Neural-network predictions.

Ba2AlGeN (P21/m), B on Ge's site by ML-DFT-HSE06 (remark: further charges may be stable) -> transition level above valence band (0/-1) 0.34 eV
Cs2ZnSe2 (Ibam), Co on Zn's site by ML-r²SCAN+rVV10 with HSE06 band edges (remark: further charges may be stable) -> transition level above valence band (0/-1) 2.55 eV
ordered NaBiTe1.5S0.5 (C2), Te-site vacancy by ML-DFT-HSE06 (remark: further charges may be stable) -> transition level above valence band (0/-1) 1.10 eV
AgAl3As2Te2 (P-4m2), N replacing Te by ML-DFT-HSE06 (remark: further charges may be stable) -> transition level above valence band (0/-1) 0.09 eV
BaNiO2 (Cmcm), Mn replacing Ni by ML-DFT-HSE06 (remark: further charges may be stable) -> transition level above valence band (0/-1) 1.85 eV
MgS2Sb2Se2 (C2/m), Sb-on-Mg antisite by ML-DD-RSH-CAM (remark: further charges may be stable) -> transition level above valence band (0/-1) 1.48 eV
tungsten sulfide selenide (P-3m1), S-on-W antisite by ML-r²SCAN+rVV10 with HSE06 band edges (remark: further charges may be stable) -> transition level above valence band (0/-1) 0.80 eV
Hf3Zr6Si4CS24 (P-3m1), Mg on Si's site by ML-DFT-HSE06 (remark: further charges may be stable) -> transition level above valence band (0/-1) 0.42 eV
ZnBeGe2N4 (I-4), V on Ge's site by ML-r²SCAN with HSE06 band edges (remark: further charges may be stable) -> transition level above valence band (0/-1) 3.11 eV
zinc rhodate (Fd-3m), N replacing O by ML-DD-RSH-CAM (remark: further charges may be stable) -> transition level above valence band (0/-1) 2.04 eV
gamma-manganese tetraphosphide, O replacing P by ML-r²SCAN with HSE06 band edges (remark: further charges may be stable) -> transition level above valence band (0/-1) 1.25 eV
BaO7Te2Zn (Ama2), C replacing O by ML-DFT-HSE06 (remark: further charges may be stable) -> transition level above valence band (0/-1) 2.78 eV
Mg5SiSb2 (I-4m2), Sn on Sb's site by ML-r²SCAN with HSE06 band edges (remark: further charges may be stable) -> transition level above valence band (0/-1) 0.07 eV
In2O9Sc4 (P-3c1), Mg replacing Sc by ML-DFT-HSE06 (remark: further charges may be stable) -> transition level above valence band (0/-1) 0.65 eV
AcCl3 (P63/m), Ti on Cl's site by ML-DFT-HSE06 (remark: further charges may be stable) -> transition level above valence band (0/-1) 4.49 eV